Machine-learning estimates for real and hypothetical materials (not simulated directly):

We ran ML-r2SCAN+D3 on amorphous Ge16Sb33S40As11 (remark: a learned potential made the glass) and found that its predicted energy gap excluding band tails is 1.40 eV.
We ran ML-r2SCAN+D3 on amorphous GaGeSiSe (atomic ratio Ga:Ge:Si:Se = 10:24:6:60) (remark: a learned potential made the glass) and found that its predicted energy gap excluding band tails is 1.79 eV.
When amorphous Si–Sr–Ti–O (16.9 at.% Si, 12.8 at.% Sr, 7.9 at.% Ti and 62.4 at.% O) is calculated with ML-HSE06 (remark: a learned potential made the glass), the predicted electronic gap counting tail states is 4.67 eV.
We ran ML-r2SCAN+D3 on amorphous GaAs2Te7 (remark: a learned potential made the glass) and found that its predicted energy gap excluding band tails is 0.95 eV.
We ran ML-r2SCAN+D3 on amorphous SiAsTeSe (atomic ratio Si:As:Te:Se = 12:6:31:51) (remark: a learned potential made the glass) and found that its predicted energy gap excluding band tails is 1.37 eV.
We ran ML-HSE06 on amorphous GeSiTeSe (atomic ratio Ge:Si:Te:Se = 21:4:7:68) (remark: a learned potential made the glass) and found that its predicted energy gap excluding band tails is 2.27 eV.
We ran ML-r2SCAN+D3 on amorphous AsSbSe (atomic ratio As:Sb:Se = 4:26:70) (remark: a learned potential made the glass) and found that its predicted energy gap excluding band tails is 1.06 eV.
When amorphous GaSbS (atomic ratio Ga:Sb:S = 18:7:75) is calculated with ML-r2SCAN+D3 (remark: a learned potential made the glass), the predicted energy gap excluding band tails is 1.45 eV.
When amorphous Ge24Sb8S68 is calculated with ML-HSE06 (remark: a learned potential made the glass), the predicted energy gap excluding band tails is 2.99 eV.
We ran ML-HSE06 on amorphous Si–Al–Ta–O–N (23.7 at.% Si, 8.1 at.% Al, 5.2 at.% Ta, 44.1 at.% O and 18.9 at.% N) (remark: a learned potential made the glass) and found that its predicted electronic gap counting tail states is 3.71 eV.
When amorphous Y–Si–Ti–Ta–O (21.5 at.% Y, 8.8 at.% Si, 3.6 at.% Ti, 2.6 at.% Ta and 63.5 at.% O) is calculated with ML-r2SCAN (remark: a learned potential made the glass), the predicted electronic gap counting tail states is 3.64 eV.
We ran ML-r2SCAN+D3 on amorphous SiAsTe (atomic ratio Si:As:Te = 21:41:38) (remark: a learned potential made the glass) and found that its predicted energy gap excluding band tails is 1.25 eV.
When amorphous Al53Si46Ti1 oxynitride with 40% N is calculated with ML-r2SCAN (remark: a learned potential made the glass), the predicted electronic gap counting tail states is 2.98 eV.
When amorphous Si–Sc–O (19.2 at.% Si, 17 at.% Sc and 63.8 at.% O) is calculated with ML-r2SCAN (remark: a learned potential made the glass), the predicted electronic gap counting tail states is 4.30 eV.
We ran ML-r2SCAN+D3 on amorphous Ge35P27Ga7Se31 (remark: a learned potential made the glass) and found that its predicted energy gap excluding band tails is 1.44 eV.
We ran ML-HSE06 on amorphous Si68Y19Sc13 oxynitride with 23% N (remark: a learned potential made the glass) and found that its predicted electronic gap counting tail states is 4.62 eV.
We ran ML-HSE06 on amorphous Ni52Al38Y10 oxide (remark: a learned potential made the glass) and found that its predicted electronic gap counting tail states is 4.44 eV.
When amorphous SiAsSe (atomic ratio Si:As:Se = 47:23:30) is calculated with ML-r2SCAN+D3 (remark: a learned potential made the glass), the predicted energy gap excluding band tails is 1.72 eV.
We ran ML-r2SCAN+D3 on amorphous Ge23Sb10Si4Se41Te22 (remark: a learned potential made the glass) and found that its predicted energy gap excluding band tails is 1.36 eV.
When amorphous GeSbTeSe (atomic ratio Ge:Sb:Te:Se = 21:25:5:49) is calculated with ML-r2SCAN+D3 (remark: a learned potential made the glass), the predicted energy gap excluding band tails is 1.39 eV.
We ran ML-HSE06 on amorphous Si–Sr–O–N (33.1 at.% Si, 2.5 at.% Sr, 56.1 at.% O and 8.4 at.% N) (remark: a learned potential made the glass) and found that its predicted electronic gap counting tail states is 4.80 eV.
We ran ML-r2SCAN on amorphous Si61Ta39 oxynitride with 28% N (remark: a learned potential made the glass) and found that its predicted electronic gap counting tail states is 2.50 eV.
When amorphous Si–Sr–Y–O–N (23.1 at.% Si, 18 at.% Sr, 1.7 at.% Y, 37.7 at.% O and 19.4 at.% N) is calculated with ML-HSE06 (remark: a learned potential made the glass), the predicted electronic gap counting tail states is 3.89 eV.
We ran ML-HSE06 on amorphous GeSiS (atomic ratio Ge:Si:S = 57:15:28) (remark: a learned potential made the glass) and found that its predicted energy gap excluding band tails is 1.72 eV.
When amorphous Al–Si–O–N (22.5 at.% Al, 16.3 at.% Si, 50.8 at.% O and 10.4 at.% N) is calculated with ML-r2SCAN (remark: a learned potential made the glass), the predicted electronic gap counting tail states is 3.63 eV.
We ran ML-HSE06 on amorphous Si–Ta–Al–O–N (21.4 at.% Si, 7.7 at.% Ta, 6 at.% Al, 52.6 at.% O and 12.3 at.% N) (remark: a learned potential made the glass) and found that its predicted electronic gap counting tail states is 3.77 eV.
When amorphous La55Si27Ta18 oxynitride with 39% N is calculated with ML-HSE06 (remark: a learned potential made the glass), the predicted electronic gap counting tail states is 3.77 eV.
We ran ML-r2SCAN+D3 on amorphous GeSiTeS (atomic ratio Ge:Si:Te:S = 13:16:65:6) (remark: a learned potential made the glass) and found that its predicted energy gap excluding band tails is 1.13 eV.
We ran ML-HSE06 on amorphous Ge–Ta–Al–O (21.2 at.% Ge, 9 at.% Ta, 1.9 at.% Al and 67.8 at.% O) (remark: a learned potential made the glass) and found that its predicted electronic gap counting tail states is 4.85 eV.
When amorphous Sb52Y41La7 oxide is calculated with ML-r2SCAN (remark: a learned potential made the glass), the predicted electronic gap counting tail states is 3.14 eV.
We ran ML-HSE06 on amorphous AsSbTeS (atomic ratio As:Sb:Te:S = 51:5:23:21) (remark: a learned potential made the glass) and found that its predicted energy gap excluding band tails is 1.67 eV.
When amorphous GeSiSbTe (atomic ratio Ge:Si:Sb:Te = 24:8:7:61) is calculated with ML-r2SCAN+D3 (remark: a learned potential made the glass), the predicted energy gap excluding band tails is 1.00 eV.